Estimated by a model fitted to DFT

[ML-HSE06] rutile stannic oxide, Ta(Sn)-C(O) complex: Eb (Fermi level at the valence band maximum, positive if bound) = -1.66 eV
[ML-predicted HSE06] calcium fluoride (Fm-3m), v(F)-Si(Ca) complex (remark: shallow levels aren't counted): (3+/+) defect level above the top of the valence band = 5.89 eV
[estimated HSE06] rhombohedral perovskite lanthanum aluminum oxide, Zn(Al)-Ge(La) complex (remark: shallow levels aren't counted): (+/0) defect level above the top of the valence band = 0.66 eV
[ML-estimated HSE06] monoclinic hafnium dioxide, Cuᵢ-Ti(Hf) complex: Eb (Ti(Hf)′′ + Cuᵢ′ -> (Ti(Hf)–Cuᵢ)′′′, positive if bound) = -0.08 eV
[ML-HSE06] periclase (magnesia), Ti(Mg)-Ge(Mg) complex (remark: shallow levels aren't counted): acceptor ionization energy (0/−) = 5.82 eV
[ML-HSE06] ZB gallium(III) arsenide, Zr(Ga)-Si(Ga) complex: Eb (Si(Ga)• + Zr(Ga)• -> (Si(Ga)–Zr(Ga))••, positive if bound) = -0.26 eV
[surrogate r2SCAN] carbon (Fd-3m), interstitial Ag diffusion, diamond-cubic, 1+ charge state: migration barrier = 2.48 eV
[ML-estimated HSE06] IGZO (P2/m), Ti(Zn)-Na(Ga) complex, an ordered alloy: Eb (Fermi level at the valence band maximum, positive if bound) = 0.17 eV
[surrogate r2SCAN] ZrO2 (P42/nmc), Fe migration by the vacancy mechanism, tetragonal, on Zr's site, paired with a vacancy of Zr, charge 0: migration barrier = 3.44 eV
[estimated HSE06] wurtzite AlN (P63mc), Mg on Al's site next to P on N's site (remark: shallow levels aren't counted): (+/0) defect level above the top of the valence band = 1.21 eV
[ML-predicted HSE06] 3C-SiC (F-43m), Co on C's site next to N on Si's site (remark: shallow levels aren't counted): (+/0) defect level above the top of the valence band = 1.01 eV
[estimated HSE06] alpha-quartz silicon dioxide, Kᵢ-Hᵢ complex: Eb (Fermi level at the conduction band minimum, positive if bound) = -0.38 eV
[ML-estimated HSE06] molybdenite (molybdenum(IV) sulfide) (P6₃/mmc), N(S)-Fe(Mo) complex: Eb (neutral defects, positive if bound) = 0.08 eV
[surrogate HSE06] A-lanthanum(III) oxide, interstitial vanadium atom next to a missing La atom (remark: shallow levels aren't counted): (−/2−) defect level below the bottom of the conduction band = 1.36 eV
[ML-predicted HSE06] β-gallia, Liᵢ-Clᵢ complex (remark: shallow levels aren't counted): (2+/+) defect level below the bottom of the conduction band = 1.78 eV
[ML-estimated HSE06] diamond cubic silicon, Zn(Si)-F(Si) complex: Eb (F(Si)• + Zn(Si)′′ -> (F(Si)–Zn(Si))′, positive if bound) = 2.55 eV
[ML-HSE06] cubic indium(III) phosphide (F-43m), Pᵢ-Zn(In) complex: Eb (neutral defects, positive if bound) = 1.88 eV
[ML-predicted HSE06] zircon-type hafnium orthosilicate, Fᵢ-B(Si) complex: Eb (B(Si)′ + Fᵢ′ -> (B(Si)–Fᵢ)′′, positive if bound) = -0.41 eV
[surrogate HSE06] hexagonal germanium oxide, Li(Ge)-As(Ge) complex: Eb (Fermi level at the host's own trapped hole's level, positive if bound) = 0.17 eV
[ML-estimated HSE06] sinoite (disilicon dinitride oxide), F(O)-As(O) complex: Eb (neutral defects, positive if bound) = 2.79 eV
[surrogate HSE06] β-silicon nitride, Zn(Si)-Ba(Si) complex (remark: shallow levels aren't counted): (0/−) defect level below the bottom of the conduction band = 4.62 eV
[ML-HSE06] ordered Hf₀.₅Zr₀.₅O₂ (Pc), Coᵢ-Te(O) complex, an ordered alloy (remark: shallow levels aren't counted): acceptor ionization energy (0/−) = 4.75 eV
[estimated HSE06] aluminium oxide (R-3c), interstitial Cr diffusion, corundum, neutral charge state: migration barrier = 2.86 eV
[estimated HSE06] BN (F-43m), Zn on B's site next to interstitial C: Eb (Zn(B)′ + Cᵢ•• -> (Zn(B)–Cᵢ)•, positive if bound) = 2.45 eV
[ML-HSE06] cubic Sc2O3 (Ia-3), Be on Sc's site next to N on O's site (remark: shallow levels aren't counted): (5+/3+) defect level above the top of the valence band = 0.51 eV
[surrogate r2SCAN] aluminum arsenide (F-43m), interstitial Sb diffusion, zinc-blende, 1- charge state: migration barrier = 0.96 eV
[ML-estimated r2SCAN] yttrium trifluoride (Pnma), interstitial W diffusion, orthorhombic, 6+ charge state: migration barrier = 2.47 eV
[ML-predicted HSE06] cubic gallium(III) phosphide, v(Ga)-Mo(Ga) complex (remark: shallow levels aren't counted): (+/0) defect level above the top of the valence band = 0.19 eV
[ML-predicted HSE06] bixbyite indium sesquioxide (Ia-3), v(In)-v(In) complex: Eb (v(In)× + v(In)× -> (v(In)–v(In))×, positive if bound) = 1.31 eV
[ML-estimated HSE06] CuAu-type In₀.₅Ga₀.₅As, Ti(Ga)-Mo(In) complex, an ordered alloy: Eb (Fermi level in the middle of the gap, positive if bound) = -0.21 eV
[ML-estimated HSE06] Cu2O (Pn-3m), As on Cu's site next to a vacancy of O: Eb (As(Cu)• + v(O)× -> (As(Cu)–v(O))•, positive if bound) = 0.41 eV
[ML-estimated HSE06] B4 zinc(II) oxide, S(O)-As(O) complex: Eb (As(O)′ + S(O)× -> (As(O)–S(O))′, positive if bound) = 0.05 eV